According to ML-DFT-r2SCAN, Ti2RaO5 [Pnma] has a mh of 5 m_0.